These calculated values have been blurred a little, so none is exact

An empty N lattice site next to one Si atom in place of a host B atom in hexagonal BN was studied in approximate HSE06, where its ε(+2/+1) − E_V equals 0.81 eV.

Within approximate HSE06, the H interstitial and substitutional S on the O site on neighbouring sites in monoclinic HfO2 [P21/c] (remark: a level of S_O–H_i may be missing) is found to have a +1/-1 charge-state transition energy above the VBM of 4.02 eV.

Y on the Hf site beside Ta in place of one Hf atom in HfZrO4 [Pc] (an ordered alloy) was studied in approximate HSE06 (remark: some electrons of Ta_Hf–Y_Hf(-4) may be the host's own), where its thermodynamic -1/-4 level above the valence band equals 5.28 eV.

The nearest-neighbour pair of Cl occupying one O site and Si at a site normally held by Ga in beta-Ga2O3 [C2/m] was studied in approximate HSE06 (remark: at or just beyond a band edge in HSE06), where its (+2/0) level measured from the valence band maximum equals 3.92 eV.